Machine-learning estimates, not calculations

Crystal	Space group	Case	Functional	Result
zinc-blende SiGe	F-43m	Mg on Ge's site next to interstitial O, an ordered alloy	ML-estimated HSE06	pair binding energy (Mg_Ge(-2) + O_i(0) → Mg_Ge–O_i(-2)) 0.4 eV
rutile GeO2	P42/mnm	S_O-V_Ge pair	estimated HSE06	binding energy of the complex formed via S_O(+4) + v_Ge(0) → S_O–v_Ge(+4) 7.33 eV
MgO	Fm-3m	Ga on Mg's site next to In on Mg's site	surrogate HSE06	binding energy (positive if they attract) (Fermi level at mid-gap) -0.42 eV
ZrSiO4	I41/amd	Si_Zr-Sn_Si complex	ML-estimated HSE06	binding energy of the 0 complex 0.64 eV
fluorite CaF2	-	substitutional Se on the F sublattice paired with substitutional Zn on the Ca sublattice	surrogate HSE06	binding energy (positive if they attract) (Se_F(+2) + Zn_Ca(0) → Se_F–Zn_Ca(+2)) 1.46 eV
α-Al2O3	-	Ge replacing an Al atom beside a Be_Al substitution	ML-HSE06	binding energy at E_F = mid-gap 0.72 eV
InGaZnO4	P2/m	substitutional Ta on the In site directly beside Ca at a site normally held by Zn, an ordered alloy	surrogate HSE06	stabilization energy of the pair in Ca_Zn(0) + Ta_In(+2) → Ca_Zn–Ta_In(+2) 0.15 eV
hexagonal La2O3	-	nearest-neighbour configuration of C occupying one La site and Mn at an interstitial site	ML-estimated HSE06	energy lowering upon pairing, C_La(+1) + Mn_i(-1) → C_La–Mn_i(0) 2.51 eV
monoclinic HfO2	-	Lu_Hf-N_O pair	ML-predicted HSE06	complex binding energy, Lu_Hf(-1) + N_O(-1) → Lu_Hf–N_O(-2) -0.42 eV
diamond cubic Si	Fd-3m	Al atom occupying a Si site paired with O substituting for Si	surrogate HSE06	binding energy (attraction positive) for Al_Si(-1) + O_Si(+1) → Al_Si–O_Si(0) 1.72 eV
β-Ga2O3	C2/m	first-neighbour pair formed by an extra Ga atom between lattice sites and one Te atom in place of a host O atom	surrogate HSE06	binding energy (positive if they attract) (Te_O(0) + Ga_i(+1) → Te_O–Ga_i(+1)) 0.47 eV
zinc-blende InP	F-43m	zinc in place of one indium atom beside rhenium replacing an indium atom	ML-HSE06	binding energy of the pair in charge state -1 0.02 eV
alpha-GaN	-	Y on Ga's site next to Zn on Ga's site	ML-estimated HSE06	association energy for Y_Ga(0) + Zn_Ga(-1) → Y_Ga–Zn_Ga(-1) 0.05 eV
monoclinic ZrO2	-	tungsten in place of one zirconium atom paired with yttrium in place of one zirconium atom	surrogate HSE06	energy lowering upon pairing, W_Zr(0) + Y_Zr(-1) → W_Zr–Y_Zr(-1) 0.11 eV
rutile (TiO2)	-	single La atom replacing Ti as a nearest neighbour of interstitial N	ML-estimated HSE06	binding energy of the complex formed via La_Ti(0) + N_i(+4) → La_Ti–N_i(+4) 0.19 eV
3C-SiC	-	nearest-neighbor pair of interstitial N and a Sb_Si substitution	estimated HSE06	complex binding energy for total charge +1 -0.2 eV
c-BN	-	C on N's site next to Zr on B's site	surrogate HSE06	binding energy with pair and constituents neutral 4.58 eV
3C-GaP	-	nearest-neighbour pair of Mg occupying one Ga site and a vacant P site	surrogate HSE06	equilibrium binding energy at mid-gap 0.99 eV
β-Si3N4	-	Y_Si-Fe_i complex	estimated HSE06	charge-conserving binding energy for Y_Si(0) + Fe_i(+2) → Y_Si–Fe_i(+2) 1.71 eV
alpha-quartz SiO2	P3221	Zn atom occupying a Si site next to a Na interstitial	ML-HSE06	energy gain upon Zn_Si(-2) + Na_i(+1) → Zn_Si–Na_i(-1) 2.64 eV
wurtzite AlN	-	Mo on Al's site next to a vacancy of Al	ML-estimated HSE06	binding energy of the complex formed via Mo_Al(+1) + v_Al(-3) → Mo_Al–v_Al(-2) 2.16 eV
wurtzite ZnO	P63mc	Be_Zn-Ga_Zn complex	ML-estimated HSE06	binding energy (positive if they attract) (Fermi level at the conduction band's bottom) -0.01 eV
bulk 2H-MoS2	-	Cu_Mo-Li_i complex	estimated HSE06	neutral complex dissociation energy 1.84 eV
zinc-blende GaAs	F-43m	nearest-neighbour configuration of substitutional S on the As site and the C interstitial	ML-estimated HSE06	energy released by the reaction S_As(+1) + C_i(0) → S_As–C_i(+1) 0.43 eV